Estimated by a model fitted to DFT

{"compound": "CuAu-I ordered In0.5Ga0.5As", "system": "Cd-on-In substitution complexed with a Si-on-Ga substitution, an ordered alloy", "method": "ML-estimated HSE06", "binding energy of the complex (n-type limit, EF = Ec, positive = bound) [eV]": 0.3}
{"compound": "2H-MoS2", "space_group": "P63/mmc", "system": "vacancy of Mo next to interstitial Li", "method": "ML-predicted HSE06", "binding energy of the complex (V_Mo^3- + Li_i^+ ⇌ (V_Mo–Li_i)^2-, positive = bound) [eV]": 1.92}
{"compound": "4H-SiC", "system": "F-on-C substitution complexed with a Ga-on-C substitution", "method": "estimated HSE06", "binding energy of the complex (p-type limit, EF = Ev, positive = bound) [eV]": 0.18}
{"compound": "α-Al2O3", "space_group": "R-3c", "system": "Ta on Al's site next to interstitial F", "method": "ML-predicted HSE06", "binding energy of the complex (Ta_Al^2- + F_i^- ⇌ (Ta_Al–F_i)^3-, positive = bound) [eV]": -0.06}
{"compound": "hafnon (HfSiO4)", "system": "Na-on-Si substitution complexed with a Zr-on-Hf substitution", "method": "ML-HSE06", "binding energy of the complex (neutral defects, positive = bound) [eV]": 0.34}
{"compound": "wurtzite AlN", "system": "Cl-on-N substitution complexed with a La-on-Al substitution", "method": "ML-HSE06", "binding energy of the complex (Cl_N^2+ + La_Al^0 ⇌ (Cl_N–La_Al)^2+, positive = bound) [eV]": 0.4}
{"compound": "zinc blende InP", "system": "Cu-on-In substitution complexed with a Nb-on-In substitution", "method": "ML-predicted HSE06", "binding energy of the complex (Cu_In^- + Nb_In^2+ ⇌ (Cu_In–Nb_In)^+, positive = bound) [eV]": 0.72}
{"compound": "h-BN", "space_group": "P63/mmc", "system": "Ba on B's site next to Fe on B's site", "method": "ML-predicted HSE06", "binding energy of the complex (neutral defects, positive = bound) [eV]": 1.16}